Learned estimates of DFT results (not calculations)

ML-r2SCAN meta-GGA run on BaSb5(11-20) surface [P6/mmm] finished: workfunction = 3.9 eV